Neural-network predictions for possibly hypothetical materials (not first-principles results)

Formula  Functional  Remark  Result
Zn0.1875Cd0.8125Te/Cd0.75Mg0.25Te on CdTe(001)  ML-HSE06 + spin-orbit coupling  this method failed a lab check  barrier height for electrons going from Zn0.1875Cd0.8125Te to Cd0.75Mg0.25Te 0.17 eV
junction between AlPSb (Sb fraction 0.375) and AlGaAs (Al fraction 0.8125), coherently strained to (001)-oriented Si  ML-HSE06 + spin-orbit coupling  this method failed a lab check  barrier height for electrons going from AlP0.625Sb0.375 to Al0.8125Ga0.1875As 0.23 eV
junction between In0.625Al0.0625Ga0.3125As and GaAsP (P fraction 0.125), coherently strained to (110)-oriented InP  ML-HSE06 + spin-orbit coupling  this method failed a lab check  barrier height for electrons going from In0.625Al0.0625Ga0.3125As to GaAs0.875P0.125 0.03 eV
In0.9375Ga0.0625As0.25P0.75/Al0.875Ga0.125As0.875P0.125 on InP(001)  ML-HSE06 + spin-orbit coupling  this method failed a lab check  barrier height for electrons going from In0.9375Ga0.0625As0.25P0.75 to Al0.875Ga0.125As0.875P0.125 0.42 eV
CdS0.6875Se0.3125/Al0.75Ga0.25Sb on GaSb(001)  ML-HSE06 + spin-orbit coupling  this method failed a lab check  barrier height for electrons going from CdS0.6875Se0.3125 to Al0.75Ga0.25Sb 1.19 eV
junction between AlPSb (Sb fraction 0.0625) and In0.8125Al0.0625Ga0.125P, coherently strained to (001)-oriented GaAs  ML-HSE06 + spin-orbit coupling  this method failed a lab check  barrier height for electrons going from AlP0.9375Sb0.0625 to In0.8125Al0.0625Ga0.125P 0.22 eV
junction between InGaP (In fraction 0.125) and In0.4375Al0.5Ga0.0625As0.75Sb0.25, coherently strained to (001)-oriented GaAs  ML-HSE06 + spin-orbit coupling  this method failed a lab check  barrier height for electrons going from In0.125Ga0.875P to In0.4375Al0.5Ga0.0625As0.75Sb0.25 -0.05 eV
junction between InGaP (In fraction 0.5625) and Al0.75Ga0.25As0.375P0.625, coherently strained to (110)-oriented GaAs  ML-HSE06 + spin-orbit coupling  this method failed a lab check  barrier height for electrons going from In0.5625Ga0.4375P to Al0.75Ga0.25As0.375P0.625 -0.05 eV
junction between Hg0.1875Cd0.8125Se0.125Te0.875 and CdMgTe (Cd fraction 0.9375), coherently strained to (001)-oriented CdTe  ML-HSE06 + spin-orbit coupling  this method failed a lab check  barrier height for electrons going from Hg0.1875Cd0.8125Se0.125Te0.875 to Cd0.9375Mg0.0625Te 0.44 eV
junction between AlAsSb (Sb fraction 0.5625) and AlGaSb (Al fraction 0.3125), coherently strained to (001)-oriented InP  ML-HSE06 + spin-orbit coupling  this method failed a lab check  barrier height for electrons going from AlAs0.4375Sb0.5625 to Al0.3125Ga0.6875Sb 0.08 eV
junction between In0.125Ga0.875As0.8125P0.1875 and AlGaAs (Al fraction 0.6875), coherently strained to (001)-oriented GaSb  ML-HSE06 + spin-orbit coupling  this method failed a lab check  barrier height for electrons going from In0.125Ga0.875As0.8125P0.1875 to Al0.6875Ga0.3125As 0.57 eV
Al0.375Ga0.625P0.5Sb0.5/Si0.71875Ge0.28125 on GaAs(110)  ML-HSE06 + spin-orbit coupling  this method failed a lab check  barrier height for electrons going from Al0.375Ga0.625P0.5Sb0.5 to Si0.71875Ge0.28125 -0.18 eV